Surrogate-model predictions for real and hypothetical materials.

ML-r²SCAN run on Si0.84Mg0.16O0.863N0.651 glass (remark: a learned potential made the glass) finished: static dielectric constant = 7.0
ML-HSE run on orthorhombic Sr3AlAs3 (No. 64), point defect Li_Sr (remark: further charges may be stable) finished: transition level above valence band (0/-1) = 0.2 eV
ML-r²SCAN with HSE06 band edges run on monoclinic KS2O3 (potassium tetrathionate) (No. 9), point defect F_O, under the most favorable growth conditions for the defect (remark: further charges may be stable) finished: formation energy with Fermi level in mid gap = 1.3 eV
ML-r²SCAN run on NbSn gate electrode on HfO2 (remark: a learned potential made the glass) finished: unrelaxed work of separation = 0.6 J/m²